## TiN(001) on Na2O(111) (antifluorite structure)
ML-r2SCAN+rVV10 results
remark: this method failed a lab check
ideal work of separation (W_sep): 0.6 J/m^2

## Ag(001) deposited on La₂SiO₅(1̄01)
ML-r2SCAN+rVV10 results
remark: this method failed a lab check
ideal work of separation (W_sep): 0.7 J/m^2

## Rh(001) deposited on B-terminated VB₂(0001)
ML-r2SCAN+rVV10 results
remark: this method failed a lab check
ideal work of separation (W_sep): 5.2 J/m^2

## Ca(111) on Zr-ended Zr2SnC(0001) (211 MAX structure)
ML-r2SCAN+rVV10 results
remark: this method failed a lab check
ideal work of separation (W_sep): 2.1 J/m^2

## Cu₃Au(111) deposited on baddeleyite-type ZrO₂(1̄11)
ML-r2SCAN+rVV10 results
remark: this method failed a lab check
ideal work of separation (W_sep): 0.9 J/m^2

## Nb(110) deposited on Pt₂Si(112)
ML-r2SCAN+rVV10 results
remark: this method failed a lab check
ideal work of separation (W_sep): 4.2 J/m^2

## Na(110) deposited on NaF(001)
ML-r2SCAN+rVV10 results
remark: this method failed a lab check
ideal work of separation (W_sep): 0.2 J/m^2

## Mo(110) deposited on LaPO₄(010)
ML-r2SCAN+rVV10 results
remark: this method failed a lab check
ideal work of separation (W_sep): 0.9 J/m^2

## CoAl(110) on TiSi(210) (FeB structure)
ML-r2SCAN+rVV10 results
remark: this method failed a lab check
ideal work of separation (W_sep): 3.3 J/m^2

## Sr(111) deposited on Co-terminated CoSi(111)
ML-r2SCAN+rVV10 results
remark: this method failed a lab check
ideal work of separation (W_sep): 2.4 J/m^2

## Ga(010) on Na2O(111) (antifluorite structure)
ML-r2SCAN+rVV10 results
remark: this method failed a lab check
ideal work of separation (W_sep): 0.5 J/m^2

## CuZn(110) deposited on MoO₂(100)
ML-r2SCAN+rVV10 results
remark: this method failed a lab check
ideal work of separation (W_sep): 1.3 J/m^2

## K(110) deposited on Zr-terminated Zr₂SnC(0001)
ML-r2SCAN+rVV10 results
remark: this method failed a lab check
ideal work of separation (W_sep): 1.1 J/m^2

## Pd(001) deposited on ZnF₂(100)
ML-r2SCAN+rVV10 results
remark: this method failed a lab check
ideal work of separation (W_sep): 0.7 J/m^2

## AgMg(110) deposited on LiF(001)
ML-r2SCAN+rVV10 results
remark: this method failed a lab check
ideal work of separation (W_sep): 0.3 J/m^2

## Ag(111) on CaTiO3(100) (orthorhombic perovskite structure)
ML-r2SCAN+rVV10 results
remark: this method failed a lab check
ideal work of separation (W_sep): 0.7 J/m^2

## CuAu(101) deposited on LiYF₄(112)
ML-r2SCAN+rVV10 results
remark: this method failed a lab check
ideal work of separation (W_sep): 0.4 J/m^2

## NiAl(110) deposited on bixbyite-type In₂O₃(110)
ML-r2SCAN+rVV10 results
remark: this method failed a lab check
ideal work of separation (W_sep): 1.9 J/m^2

## Rh(111) on Ti-ended Ti5Si3(0001) (Mn5Si3 structure)
ML-r2SCAN+rVV10 results
remark: this method failed a lab check
ideal work of separation (W_sep): 5.1 J/m^2

## Mg(0001) deposited on AlF₃(112̄0)
ML-r2SCAN+rVV10 results
remark: this method failed a lab check
ideal work of separation (W_sep): 0.4 J/m^2

## RuAl(110) on Sc2Si2O7(110) (thortveitite structure)
ML-r2SCAN+rVV10 results
remark: this method failed a lab check
ideal work of separation (W_sep): 1.0 J/m^2

## Rh(111) on WB(112) (α-MoB structure)
ML-r2SCAN+rVV10 results
remark: this method failed a lab check
ideal work of separation (W_sep): 4.9 J/m^2

## Ir(001) deposited on V-terminated VB₂(0001)
ML-r2SCAN+rVV10 results
remark: this method failed a lab check
ideal work of separation (W_sep): 6.6 J/m^2

## Bi(0001) deposited on corundum-type In₂O₃(011̄2)
ML-r2SCAN+rVV10 results
remark: this method failed a lab check
ideal work of separation (W_sep): 0.7 J/m^2